Surrogate-model predictions for possibly hypothetical materials

calcium orthostannate (Pbam, No. 55), In_{Sn} defect, optimal growth conditions for forming the defect; ML-r2SCAN with HSE06 band edges (remark: further charges may be stable); defect formation energy with E_F halfway between the VBM and CBM: 0.24 eV
Na2HgAl2S5 (Cm, No. 8), V_{Hg} defect, optimal growth conditions for forming the defect; ML-r2SCAN with HSE06 band edges (remark: further charges may be stable); defect formation energy with E_F halfway between the VBM and CBM: 1.13 eV
GaTeAt (Pnma, No. 62), Si_{Ga} defect; an ML model of the study of a defect (r2SCAN+rVV10, against HSE06's band edges, with one trapped carrier's self-interaction removed) (remark: further charges may be stable); defect formation enthalpy at mid-gap E_F under the growth conditions most favourable to the defect: 0.85 eV
ZnIn2Se2S2 (P1, No. 1), Mg_{In} defect, optimal growth conditions for forming the defect; ML-r2SCAN+rVV10 with HSE06 band edges (remark: further charges may be stable); defect formation energy with E_F halfway between the VBM and CBM: 0.76 eV
Sr3Mn2Cd3Te8 (Imm2, No. 44), Te_{i} defect, optimal growth conditions for forming the defect; ML-r2SCAN+rVV10 with HSE06 band edges (remark: further charges may be stable); defect formation energy with E_F halfway between the VBM and CBM: 1.06 eV
Ge3Si (P-4m2, No. 115), Cu_{i} defect; an ML model of the study of a defect (r2SCAN, against HSE06's band edges) (remark: further charges may be stable); defect formation enthalpy at mid-gap E_F under the growth conditions most favourable to the defect: 1.77 eV
FePS (P21/c), Br on S's site, in the growth that favours it most; ML-r2SCAN with HSE06 band edges (remark: further charges may be stable); defect formation energy with E_F halfway between the VBM and CBM: 2.58 eV
LiAgPuO4 (Imma, No. 74), Mg_{Li} defect, optimal growth conditions for forming the defect; ML-r2SCAN with HSE06 band edges (remark: further charges may be stable); defect formation energy with E_F halfway between the VBM and CBM: 0.46 eV
Ca4MgHgAs4 (P2_1, No. 4), V_{Mg} defect, optimal growth conditions for forming the defect; ML-r2SCAN+rVV10 with HSE06 band edges (remark: further charges may be stable); defect formation energy with E_F halfway between the VBM and CBM: 1.07 eV
Li3AlBi2 (Ibam, No. 72), V_{Al} defect, optimal growth conditions for forming the defect; ML-r2SCAN with HSE06 band edges (remark: further charges may be stable); defect formation energy with E_F halfway between the VBM and CBM: 1.20 eV
Cu2GaAlSe2S2 (C2), Si on Ga's site, in the growth that favours it most; ML-r2SCAN with HSE06 band edges (remark: further charges may be stable); defect formation energy with E_F halfway between the VBM and CBM: 0.74 eV
MgZn4Se5 (R3m, No. 160), Se_{i} defect, optimal growth conditions for forming the defect; ML-r2SCAN with HSE06 band edges (remark: further charges may be stable); defect formation energy with E_F halfway between the VBM and CBM: 1.96 eV
Ba3SnP3 (P2_1/c, No. 14), Si_{P} defect, optimal growth conditions for forming the defect; ML-r2SCAN+rVV10 with HSE06 band edges (remark: further charges may be stable); defect formation energy with E_F halfway between the VBM and CBM: 1.84 eV
Ga4AsP3 (P-43m), N on P's site, in the growth that favours it most; ML-r2SCAN+rVV10 with HSE06 band edges (remark: further charges may be stable); defect formation energy with E_F halfway between the VBM and CBM: 1.45 eV
CdBe2Se3 (Fdd2, No. 43), Mn_{Cd} defect, optimal growth conditions for forming the defect; ML-r2SCAN with HSE06 band edges (remark: further charges may be stable); defect formation energy with E_F halfway between the VBM and CBM: -0.16 eV
Zn3CdSe4 (Pmn2_1, No. 31), Zn_{i} defect; an ML model of the study of a defect (r2SCAN, against HSE06's band edges) (remark: further charges may be stable); defect formation enthalpy at mid-gap E_F under the growth conditions most favourable to the defect: 1.52 eV
Sr3Al2P4 (Pnnm, No. 58), Sr_{Al} defect, optimal growth conditions for forming the defect; ML-r2SCAN+rVV10 with HSE06 band edges (remark: further charges may be stable); defect formation energy with E_F halfway between the VBM and CBM: 1.73 eV
MgSnF6 (R-3), F vacancy, in the growth that favours it most; ML-r2SCAN with HSE06 band edges (remark: further charges may be stable); defect formation energy with E_F halfway between the VBM and CBM: 0.46 eV
calcium thioaluminate (Fddd, No. 70), Ca_{i} defect, optimal growth conditions for forming the defect; ML-r2SCAN with HSE06 band edges (remark: further charges may be stable); defect formation energy with E_F halfway between the VBM and CBM: 1.49 eV
ZnBeTe2 (Pna21), Te vacancy, in the growth that favours it most; ML-r2SCAN with HSE06 band edges (remark: further charges may be stable); defect formation energy with E_F halfway between the VBM and CBM: 2.67 eV
Sc3GaP4 (P-43m, No. 215), P_{i} defect, optimal growth conditions for forming the defect; ML-r2SCAN with HSE06 band edges (remark: further charges may be stable); defect formation energy with E_F halfway between the VBM and CBM: 1.66 eV
YBi3O6 (R-3, No. 148), V_{O} defect, optimal growth conditions for forming the defect; ML-r2SCAN with HSE06 band edges (remark: further charges may be stable); defect formation energy with E_F halfway between the VBM and CBM: 0.72 eV
ferric oxide (Pna2_1, No. 33), N_{O} defect, optimal growth conditions for forming the defect; ML-r2SCAN with HSE06 band edges (remark: further charges may be stable); defect formation energy with E_F halfway between the VBM and CBM: 2.57 eV
Zn3Mo2O9 (P2_1/m, No. 11), H_{i} defect; an ML model of the study of a defect (r2SCAN, against HSE06's band edges) (remark: further charges may be stable); defect formation enthalpy at mid-gap E_F under the growth conditions most favourable to the defect: 0.54 eV